# Properties predicted by machine learning for known or invented materials (not simulated directly)

Task: estimate the ML-r²SCAN+rVV10 with HSE06 band edges result for Re(0001) on LaPO4(001) (monazite structure).
Answer: barrier height ΦBn 3.13 eV

Q: What does ML-RPBE give for the (110) facet of cubic Ag2AlC (Fm-3m, cubic)?
A: The Ead of S using RPBE is -1.32 eV.

Task: estimate the ML-r²SCAN with HSE06 band edges result for F on the O site (F_O) in trigonal O4PdSi (P3121, trigonal) (in the growth that favours it most) (remark: further charges may be stable).
Answer: ΔHf (EF = E_VBM + Eg/2) 0.93 eV

Task: estimate the ML-r²SCAN result for Pt5Ge (Cmmm).
Answer: K0 242 GPa

Task: estimate the ML-HSE06 result for amorphous silicon yttrium strontium oxynitride (Si0.51Y0.34Sr0.15O0.929N0.5) (remark: a learned potential made the glass).
Answer: predicted electronic band gap taking tail states into account 4.20 eV

Q: What does ML-r²SCAN give for the 4H-SiC(000-1)–Zr3In interface?
A: The specific interfacial energy is 0.43 J/m².

Task: estimate the ML-DD-RSH-CAM result for Eu on the Ca site (Eu_Ca) in orthorhombic B4CaS7 (Pmn21, orthorhombic) (remark: further charges may be stable).
Answer: ε(0/-) − Ev 3.40 eV

Q: What does ML-r²SCAN give for monoclinic Cu2NP3Pb2 (C2, monoclinic) (remark: without LO-TO splitting)?
A: The ω_max(Γ) is 642 cm^-1.

Q: What does ML-r²SCAN give for the (0001) surface of Co2Fe4O9 (P-3c1)?
A: The E_vac − E_VBM is 5.09 eV.

Task: estimate the ML-r²SCAN result for the (01-18) facet of rhombohedral Co4Sc3Sn (R-3m, rhombohedral).
Answer: WF 3.97 eV

Task: estimate the ML-r²SCAN+rVV10 with HSE06 band edges result for a cubic CoSi2(111)/monoclinic HfSe3(101) Schottky contact (remark: this method failed a lab check).
Answer: barrier height ΦBn 0.70 eV

Task: estimate the ML-r²SCAN with hybrid band edges result for the amorphous SiO0.8P0.8/Ge interface (remark: a learned potential made the glass; this method failed a lab check).
Answer: conduction band offset (Si1O0.8P0.8 relative to Ge) 2.16 eV

Task: estimate the ML-r²SCAN+rVV10 result for amorphous Ge21Se69Te10 (remark: a learned potential made the glass).
Answer: elastic modulus 13.8 GPa

Q: What does an ML model of a learned potential give for a-Te0.53Ge0.24Se0.12Sb0.11?
A: The mass per unit volume is 5.33 g cm⁻³.

Task: estimate the ML-r²SCAN result for a dilute In solute in Pt (platinum).
Answer: solution energy relative to the elemental solute -1.69 eV

Task: estimate the ML-r²SCAN result for triclinic Ag2Ba2O40P12Pb7 (P-1, triclinic).
Answer: electron band mass 1.82 m_e